# Values estimated by a neural network for known or invented materials (not calculations)

| Compound | Space group | Case | Theory | Remark | Result |
|---|---|---|---|---|---|
| amorphous Dy2Mg2O5 on GaN | - | - | ML-r2SCAN with hybrid band edges | a learned potential made the glass; this method failed a lab check; 4f levels left out | conduction band discontinuity (Dy₂Mg₂O₅ relative to GaN) 1.13 eV |
| Cr₃Ga on a c-BN(001) substrate | - | - | ML-r2SCAN meta-GGA | - | interface energy E_int 4.42 J m-2 |
| CuGa₂ on an AlN(0001) substrate | - | - | ML-r2SCAN with HSE06 band edges | this method failed a lab check | electron barrier height 2.54 eV |
| Ba₂YBi₃O₈ | No. 123 | - | ML-r2SCAN+U | - | m_e* 0.35 m₀ |
| Mg₃CdIn₁₆As₁₆S₄ | No. 15 | - | ML-r2SCANh | without LO-TO splitting | ω_max(Γ) 333 cm-1 |
| amorphous SiO₂/HfO₂ interface modified by an oxide layer of 75 at.% Po and 25 at.% Dy on a cation basis | - | - | ML-r2SCAN meta-GGA | a learned potential made the glass; this method failed a lab check; the HfO2 is largely crystalline | threshold voltage shift -0.785 V |
| Ia-3 Lu2O3(110) on I-42d CuInSe2(103) | - | - | ML-r2SCAN+rVV10 with HSE06 band edges | - | valence band offset ΔE_v (positive if lower in CuInSe₂) -2.16 eV |
| gallia | No. 167 | vacancy-mediated gallium self-diffusion, ion charge: 3, path: the easiest | ML-r2SCAN on a learned potential's paths | - | migration barrier 1.66 eV |